Machine-learning estimates for materials that may not exist (not first-principles results).

Crystal & Space group & Functional & Absorptive part ε$_{2}$ of the interband dielectric function averaged from 800 to 2500 nm \\
\hline
tetragonal Sr$_{2}$PdAg$_{4}$Ge$_{3}$ & No. 115 & ML-r²SCAN & 28.4 \\
Y2Ho6Be2Cd3Si8 & P4/mbm & ML-r²SCAN & 23.0 \\
orthorhombic V$_{6}$PtAl$_{5}$ & No. 71 & ML-r²SCAN & 26.2 \\
orthorhombic Cu$_{3}$Mg & No. 65 & ML-r²SCAN & 14.9 \\
Y6RhTe2 & P-62m & ML-r²SCAN+rVV10 & 32.3 \\
Y6Ru5Ga & Immm & ML-r²SCAN & 42.9 \\
orthorhombic NdNiS$_{3}$ & No. 62 & ML-r²SCAN+U & 11.3 \\
TiTa3B8 & P6/mmm & ML-r²SCAN & 36.6 \\